Output of a DFT surrogate for real and hypothetical materials:

a-Si₀.₆La₀.₄O₁.₈/single-layer tungsten diselenide gate stack
functional: ML-r2SCAN with hybrid band edges
remark: a learned potential made the glass; this method failed a lab check
electron barrier height: 2.39 eV

a-B₀.₈Sc₀.₂O₁.₅/4H-SiC gate stack
functional: ML-r2SCAN with hybrid band edges
remark: a learned potential made the glass; this method failed a lab check
electron barrier height: 2.68 eV

a-Lu₀.₈Ti₀.₂O₁.₁₆N₀.₂₉/SiGe₃ gate stack
functional: ML-r2SCAN with hybrid band edges
remark: a learned potential made the glass; this method failed a lab check
electron barrier height: 1.89 eV

a-Al₀.₇Ga₀.₃O₁.₂₉N₀.₁₄/gallium arsenide gate stack
functional: ML-r2SCAN with hybrid band edges
remark: a learned potential made the glass; this method failed a lab check
electron barrier height: 1.14 eV

a-La₂Si₂O₇/single-layer molybdenum diselenide gate stack
functional: ML-r2SCAN with hybrid band edges
remark: a learned potential made the glass; this method failed a lab check
electron barrier height: 2.94 eV

amorphous Hf0.8Ta0.2O2.1 on GaN
functional: ML-r2SCAN with hybrid band edges
remark: a learned potential made the glass; this method failed a lab check
electron barrier height: 1.71 eV

amorphous Ga0.8P0.2O1.7 on GaN
functional: ML-r2SCAN with hybrid band edges
remark: a learned potential made the glass; this method failed a lab check
electron barrier height: 1.32 eV

amorphous B0.5Ga0.5O0.91N0.39 on AlGaAs2
functional: ML-r2SCAN with hybrid band edges
remark: a learned potential made the glass; this method failed a lab check
electron barrier height: 0.78 eV

a-Sm₀.₆Al₀.₄O₁.₀₉N₀.₂₇/4H-SiC gate stack
functional: ML-r2SCAN with hybrid band edges
remark: a learned potential made the glass; this method failed a lab check; 4f levels left out
electron barrier height: 0.26 eV

a-MgO₀.₇₃N₀.₁₈/gallium nitride gate stack
functional: ML-r2SCAN with hybrid band edges
remark: a learned potential made the glass; this method failed a lab check
electron barrier height: 0.15 eV

a-ErTaO₄/InGaAs₂ gate stack
functional: ML-r2SCAN with hybrid band edges
remark: a learned potential made the glass; this method failed a lab check; 4f levels left out
electron barrier height: 2.52 eV

a-TaO₁.₈₂N₀.₄₅/gallium nitride gate stack
functional: ML-r2SCAN with hybrid band edges
remark: a learned potential made the glass; this method failed a lab check
electron barrier height: 0.81 eV